At the ML-r²SCAN level, Co3RuPd2 (space group P-3m1) shows a volume of 12.9 Å³ per atom. At the ML-r2SCAN+rVV10 level, Ta3OS3 (space group P63/m) shows a volume of 16.9 Å³ per atom. At the ML-r2SCAN+rVV10 level, As$_8$BaCd$_3$Mg$_6$Sr$_2$ (space group P$\bar{3}$m1, no. 164) shows a volume of 25.4 Å³ per atom. At the ML-r²SCAN level, the Pr-Co-Ti compound Pr$_2$Co$_{15}$Ti$_2$ (space group R$\bar{3}$m, no. 166) shows a volume of 13.5 Å³ per atom. According to ML-r2SCAN+U, bismuth rhodium manganese oxide (Bi$_3$RhMn$_2$O$_9$) (space group C2/c, no. 15) has a volume of 12.4 Å³ per atom. According to ML-r²SCAN, the Fe-Ca compound Fe$_5$Ca$_2$ (space group P6$_3$cm, no. 185) has a volume of 17.4 Å³ per atom. At the ML-r2SCAN+rVV10 level, Nb3SbO6 (space group P63/mcm) shows a volume of 13.7 Å³ per atom. According to ML-r²SCAN, InPt3Al6 (space group P21/m) has a volume of 17.1 Å³ per atom. According to ML-r2SCAN+rVV10, At$_6$Li$_3$Pr (space group P2/m, no. 10) has a volume of 36.3 Å³ per atom. According to ML-r²SCAN, GePt$_2$Sn$_4$ (space group R$\bar{3}$m, no. 166) has a volume of 22.8 Å³ per atom. At the ML-r²SCAN level, platinum copper oxide (PtCuO$_2$) (space group P2$_1$/m, no. 11) shows a volume of 11.6 Å³ per atom. At the ML-r²SCAN level, Na3N (space group Pmmn) shows a volume of 19.5 Å³ per atom. According to ML-HSE06, RuTa3In12 (space group Pmm2) has a volume of 22.2 Å³ per atom. At the ML-r²SCAN level, the Ni-Sn compound Ni$_3$Sn$_5$ (space group C2/m, no. 12) shows a volume of 19.1 Å³ per atom. According to ML-r²SCAN, Ni$_6$O$_{16}$Pb$_{10}$S$_6$Se$_4$Zr$_5$ (space group I4/mmm, no. 139) has a volume of 16.6 Å³ per atom. According to ML-r²SCAN, Y2Rh6Si (space group P2) has a volume of 16.4 Å³ per atom.